Rough figures, taken from calculations and perturbed at random

wurtzite AlN [P63mc], Be_Al-Ca_Al complex by approximate HSE06 (remark: the host may rearrange around Be_Al–Ca_Al(+2)) -> binding energy (positive if they attract) (Fermi level at the valence band's top) 1.14 eV
polar orthorhombic HfO2, substitutional Al on the Hf sublattice paired with a N_O substitution by approximate HSE06 (remark: Al_Hf–N_O(+4) has rearranged away from the named sites) -> E(+4/+3) − E_VBM 0.85 eV
hexagonal GaN, nearest-neighbor pair of a missing Ga atom and B substituting for Ga by approximate HSE06 (remark: B_Ga–v_Ga can rearrange into a lower defect) -> defect-pair binding energy for B_Ga(0) + v_Ga(0) → B_Ga–v_Ga(0) 0.1 eV
C [Fd-3m], nearest-neighbor pair of Sn in place of one C atom and Ge on the C site by approximate HSE06 (remark: Ge_C–Sn_C(+2) may not be converged; Ge_C–Sn_C(+1) may not be converged) -> ε(+2/+1) referenced to the valence band edge 0.89 eV
α-Al2O3, nearest-neighbour configuration of Ge at a site normally held by Al and Ca substituting for Al by approximate HSE06 (remark: some electrons of Ca_Al–Ge_Al(-3) may be the host's own) -> ε(-2/-3) referenced to the valence band edge 8 eV
diamond-cubic Ge [Fd-3m], vacancy of Ge next to interstitial F by approximate HSE06 -> binding energy (attraction positive) for v_Ge(-2) + F_i(-1) → v_Ge–F_i(-3) 0.88 eV
quartz (SiO2) [P3221], C_O substitutional defect next to an interstitial Li atom by approximate HSE06 -> binding energy (positive if they attract) (C_O(-2) + Li_i(+1) → C_O–Li_i(-1)) 2.94 eV
InGaZnO4 [P2/m], N on O's site next to Sn on Ga's site, an ordered alloy by approximate HSE06 -> transition level above valence band (+1/0) 0.58 eV
4H-SiC, Mg_Si-V_Si complex by approximate HSE06 (remark: Mg_Si–v_Si(-1) can rearrange into a lower defect; the host may rearrange around Mg_Si–v_Si(-1); Mg_Si–v_Si can rearrange into a lower defect; v_Si can rearrange into a lower defect) -> pair binding energy at total charge -1 0.84 eV
monoclinic ZrO2, Cl on O's site next to Mg on Zr's site by approximate HSE06 (remark: the host may rearrange around Cl_O(+3)) -> binding energy (positive if they attract) (Cl_O(+3) + Mg_Zr(0) → Cl_O–Mg_Zr(+3)) 1.95 eV
In2O3 [Ia-3], Ti atom at an interstitial site in the +4 charge state, bixbyite by approximate r2SCAN (remark: In r2SCAN a form with the displaced host atom further from the guest, or the host further rearranged, lies up to 0.2 eV below the lowest compact form) -> energy barrier for diffusion (excluding formation) (in all three dimensions) 1.81 eV
wurtzite ZnO, single Ag atom replacing Zn adjacent to S on the O sublattice by approximate HSE06 -> 0/-1 charge-state transition energy above the VBM 1.5 eV